Machine-learning estimates, not calculations

At the ML-r2SCAN level, Ni on Ga moving with a neighbouring V_Ga [-3] in GaN in P63mc (wurtzite) shows a rate-limiting migration barrier of 2.1 eV.

According to estimated HSE06, interstitially diffusing Fe, q = +2 in diamond has an energy barrier for diffusion (excluding formation) of 2.11 eV.

At the surrogate r2SCAN level, interstitial F in Rh in Fm-3m (fcc) shows a kinetic barrier to long-range diffusion of 0.85 eV.

According to ML-r2SCAN, Cu interstitial with charge 0 in Y3Al5O12 (garnet) has a migration barrier of 0.39 eV.

According to estimated r2SCAN, Mo_Al with a neighbouring V_Al in the -2 charge state in AlAs (zinc-blende) has an activation energy for migration of 2.11 eV.

According to ML-predicted HSE06, the -1 state of Ga(i) in ZrSiO4 in I41/amd (zircon-type) has a migration energy of 0.48 eV.

At the ML-estimated r2SCAN level, substitutional Fe on the Ti sublattice diffusing with a Ti vacancy carrying total charge -3 in anatase TiO2 shows a migration barrier of 2.22 eV.

At the surrogate HSE06 level, C_Se–V_Se pair carrying total charge +2 in zinc-blende ZnSe shows a migration barrier of 1.81 eV.

At the estimated r2SCAN level, N_i with charge -1 in ZrO2 in P42/nmc (tetragonal) shows a kinetic barrier to long-range diffusion of 1.12 eV.

At the surrogate r2SCAN level, P migration by the interstitial mechanism in In2O3 in Ia-3 (bixbyite, charge +3) shows a migration barrier of 1.61 eV.

According to ML-predicted r2SCAN, the interstitial C atom in the -1 charge state in SiGe, ordered as zinc blende (the real alloy is random) has a migration enthalpy of 0.74 eV.

At the estimated HSE06 level, S on interstitial sites, q = -2 in GeO2 in P3121 (α-quartz) shows an activation energy for migration of 0.48 eV.

At the ML-predicted r2SCAN level, the C interstitial in the 0 charge state in bixbyite Sc2O3 shows an energy barrier for diffusion (excluding formation) of 2.27 eV.

According to ML-predicted HSE06, S substituting F and migrating via a F vacancy [0] in fluorite CaF2 has a migration barrier of 1.8 eV.

According to estimated HSE06, migration of interstitial nitrogen in Al2O3 in R-3c (corundum, charge -1) has a long-range migration barrier of 1.97 eV.

At the ML-r2SCAN level, Sb_int [+5] in LaAlO3 in R-3c (rhombohedral) shows a hopping barrier for long-range diffusion of 3.02 eV.

According to ML-estimated r2SCAN, the interstitial Sb atom, q = +3 in rock-salt MgO has a migration barrier of 2.32 eV.

At the ML-r2SCAN level, Cr on Pt moving with a neighbouring V_Pt in fcc Pt shows an energy barrier for diffusion (excluding formation) of 1.21 eV.

According to ML-r2SCAN, Ru on interstitial sites in the +3 charge state in bulk 2H-MoS2 has a migration barrier of 1.42 eV.

According to ML-estimated r2SCAN, Te atom at an interstitial site, q = -2 in BAs in F-43m (zinc-blende) has a migration enthalpy of 1.69 eV.

At the ML-predicted r2SCAN meta-GGA level, vacancy-mediated vanadium diffusion on the silicon sublattice in 3C-SiC in F-43m, no. 216 (charge state -1) shows a migration barrier of 4.34 eV.

At the ML-estimated HSE06 level, vacancy-mediated Si diffusion in ZnTe in F-43m (zinc-blende, on Te's site, paired with a vacancy of Te, charge 0) shows a migration energy of 1.73 eV.

According to ML-r2SCAN, As migration by the vacancy mechanism in YOF in R-3m (rhombohedral, on Y's site, paired with a vacancy of Y, charge -3) has a migration barrier of 2.91 eV.

At the ML-predicted r2SCAN level, Pt on the Ta site paired with a Ta vacancy in TaC (rock-salt) shows an activation energy for migration of 4.45 eV.